Estimated by a model fitted to DFT

ML-HSE06 predicts that the Cl_S–Te_S center in molybdenite (molybdenum disulphide) in #194 (remark: shallow levels aren't counted) has a trap level Et − Ev (+1/0) of 0.93 eV.

ML-HSE06 gives S on O's site next to interstitial K in β-Ga2O3 in C2/m (remark: shallow levels aren't counted) a trap level Et − Ev (+3/+1) of 1.29 eV.

ML-HSE06 gives the Se_O–Ti_Zr center in ordered Hf0.5Zr0.5O2 in #7 (ordered mixed crystal) (remark: shallow levels aren't counted) a trap level Et − Ev (+2/0) of 1.93 eV.

ML-HSE06 predicts that the Ag_B–In_B center in zinc-blende boron arsenide (remark: shallow levels aren't counted) has a trap level Et − Ev (0/−1) of 0.79 eV.

ML-estimated HSE06 predicts that the Ta_Ga–O_i center in IGZO (InGaZnO4) in #10 (ordered mixed crystal) (remark: shallow levels aren't counted) has a trap level Et − Ev (+2/0) of 1.77 eV.

ML-predicted HSE06 predicts that the W_Hf–Y_Hf center in polar orthorhombic hafnia in #29 (remark: shallow levels aren't counted) has a trap level Et − Ev (−1/−2) of 4.97 eV.

ML-predicted HSE06 predicts that the Cl_i–Ni_i center in cubic diamond (carbon) (remark: shallow levels aren't counted) has a trap level Et − Ev (+1/0) of 2.58 eV.

ML-HSE06 predicts that the V_Zr–Mn_i center in monoclinic zirconium dioxide in #14 (remark: shallow levels aren't counted) has a trap level Et − Ev (−2/−3) of 3.91 eV.

ML-HSE06 gives the Be_Al–Cl_O center in sapphire (aluminum oxide) (remark: shallow levels aren't counted) a trap level Et − Ev (+3/+2) of 0.04 eV.

estimated HSE06 predicts that the C_O–Te_O center in α-quartz silica (remark: shallow levels aren't counted) has a trap level Et − Ev (+1/0) of 3.04 eV.

ML-estimated HSE06 gives the Sc_Mg–Fe_i center in magnesium oxide (MgO) (remark: shallow levels aren't counted) a trap level Et − Ev (+4/+3) of 0.82 eV.

surrogate HSE06 gives the Nb_Sn–Ti_Sn center in rutile tin dioxide (remark: shallow levels aren't counted) a trap level Et − Ev (+2/+1) of 0.09 eV.

estimated HSE06 gives the C_Sr–W_Ti center in tetragonal STO in #140 (remark: shallow levels aren't counted) a trap level Et − Ev (+2/0) of 2.97 eV.

surrogate HSE06 predicts that Mn on Al's site next to Mn on Al's site in wurtzite AlN in P63mc (remark: shallow levels aren't counted) has a trap level Et − Ev (+2/+1) of 0.77 eV.

ML-estimated HSE06 predicts that F on Si's site next to interstitial F in 4H-SiC in P63mc (remark: shallow levels aren't counted) has a trap level Et − Ev (+2/+1) of 1.21 eV.

ML-estimated HSE06 gives In on Si's site next to Mo on Si's site in Si2N2O in Cmc21 (remark: shallow levels aren't counted) a trap level Et − Ev (0/−1) of 3.12 eV.

surrogate HSE06 predicts that the Ag_Ge–Ni_i center in germanium (Ge) (remark: shallow levels aren't counted) has a trap level Et − Ev (0/−1) of 0.22 eV.

ML-estimated HSE06 predicts that the As_Si–Mn_i center in silicon (Si) (remark: shallow levels aren't counted) has a trap level Et − Ev (+1/0) of 0.86 eV.

surrogate HSE06 gives the Hf_Ge–V_Ge center in zinc-blende Si0.5Ge0.5 (ordered mixed crystal) (remark: shallow levels aren't counted) a trap level Et − Ev (0/−1) of 0.44 eV.

ML-estimated HSE06 gives the Br_O–F_i center in bixbyite indium(III) oxide (remark: shallow levels aren't counted) a trap level Et − Ev (+3/+2) of 0.13 eV.

surrogate HSE06 predicts that Fe on Sc's site next to In on Sc's site in cubic Sc2O3 in Ia-3 (remark: shallow levels aren't counted) has a trap level Et − Ev (−1/−2) of 5.36 eV.

ML-HSE06 predicts that the N_As–F_i center in gallium arsenide (GaAs) (remark: shallow levels aren't counted) has a trap level Et − Ev (+1/−1) of 0.32 eV.

estimated HSE06 gives the C_La–Cl_O center in hexagonal lanthana in #164 (remark: shallow levels aren't counted) a trap level Et − Ev (−2/−3) of 4.15 eV.

surrogate HSE06 predicts that the Zr_W–Cu_i center in 2H-tungsten disulfide in #194 (remark: shallow levels aren't counted) has a trap level Et − Ev (0/−1) of 0.07 eV.

surrogate HSE06 predicts that Fe on Hf's site next to Ga on O's site in HfSiO4 in I41/amd (remark: shallow levels aren't counted) has a trap level Et − Ev (−3/−4) of 6.19 eV.

estimated HSE06 gives the Cl_O–P_Zn center in zinc oxide (ZnO) (remark: shallow levels aren't counted) a trap level Et − Ev (+4/+2) of 1.16 eV.

estimated HSE06 gives the P_Zn–Co_i center in zinc telluride (ZnTe) (remark: shallow levels aren't counted) a trap level Et − Ev (+2/0) of 0.74 eV.

ML-estimated HSE06 predicts that I on O's site next to interstitial Na in rutile TiO2 in P42/mnm (remark: shallow levels aren't counted) has a trap level Et − Ev (+5/+4) of 0.19 eV.

estimated HSE06 gives the Zn_Al–H_i center in rhombohedral perovskite LAO (remark: shallow levels aren't counted) a trap level Et − Ev (+1/0) of 0.48 eV.

ML-HSE06 gives In on Ga's site next to interstitial O in wurtzite GaN in P63mc (remark: shallow levels aren't counted) a trap level Et − Ev (+1/0) of 0.38 eV.